Learned estimates of DFT results for materials that may not exist (not simulated directly):

ScPdAgGa (space group No. 216)
functional: ML-r²SCAN
spectral reflectance R(λ) at 633 nm: 58.9 %

TaZrZn (space group No. 11)
functional: ML-r²SCAN
spectral reflectance R(λ) at 633 nm: 55.6 %

Y9Zn2Cu35Au (space group Immm)
functional: ML-r²SCAN
spectral reflectance R(λ) at 633 nm: 64.7 %

Y5Mg21Zn6In7Ru4 (space group P4/mmm)
functional: ML-r²SCAN
spectral reflectance R(λ) at 633 nm: 63.6 %

Sr2CaLaMg2In2 (space group R3m)
functional: ML-r²SCAN
spectral reflectance R(λ) at 633 nm: 57.7 %

Zr4GaC2As (space group P-6m2)
functional: ML-r²SCAN
spectral reflectance R(λ) at 633 nm: 46.0 %

YSc3Ga4Cu6 (space group Immm)
functional: ML-r²SCAN
spectral reflectance R(λ) at 633 nm: 55.7 %

YU2Co3As2Pt (space group No. 15)
functional: ML-r²SCAN
spectral reflectance R(λ) at 633 nm: 52.0 %

CaPuScGa (space group No. 160)
functional: ML-r2SCAN+rVV10
spectral reflectance R(λ) at 633 nm: 53.9 %

Ta14NbIr (space group No. 65)
functional: ML-r²SCAN
spectral reflectance R(λ) at 633 nm: 57.0 %

AuCu3S3 (space group No. 148)
functional: ML-r²SCAN
spectral reflectance R(λ) at 633 nm: 22.2 %

CaSn3P3 (space group No. 176)
functional: ML-r2SCAN+rVV10
spectral reflectance R(λ) at 633 nm: 39.3 %

TaRhP (space group No. 146)
functional: ML-r²SCAN
spectral reflectance R(λ) at 633 nm: 50.3 %

HfIr2Ca (space group No. 123)
functional: ML-r²SCAN
spectral reflectance R(λ) at 633 nm: 62.1 %

YMg18Si15Ge3 (space group No. 72)
functional: ML-r²SCAN
spectral reflectance R(λ) at 633 nm: 49.8 %

TaTiGa2Co2Mo2 (space group No. 99)
functional: ML-r²SCAN
spectral reflectance R(λ) at 633 nm: 55.0 %

Sc4Si2RuPt (space group No. 60)
functional: ML-r²SCAN
spectral reflectance R(λ) at 633 nm: 50.8 %

Ba2Au2Si3 (space group No. 63)
functional: ML-r²SCAN
spectral reflectance R(λ) at 633 nm: 42.5 %

Zr14BeTl2Bi6B15 (space group P3m1)
functional: ML-r²SCAN
spectral reflectance R(λ) at 633 nm: 49.9 %

VTi5C5 (space group C2/m)
functional: ML-r²SCAN
spectral reflectance R(λ) at 633 nm: 50.2 %

MgAgTa (space group P4/nmm)
functional: ML-r²SCAN
spectral reflectance R(λ) at 633 nm: 64.5 %

Li4CuNiGe2 (space group P4/mmm)
functional: ML-r²SCAN
spectral reflectance R(λ) at 633 nm: 60.4 %

Ca2Ni3ZnP4 (space group No. 115)
functional: ML-r²SCAN
spectral reflectance R(λ) at 633 nm: 38.7 %

BaSrSc12Sn3Pb3 (space group No. 123)
functional: ML-r²SCAN
spectral reflectance R(λ) at 633 nm: 47.7 %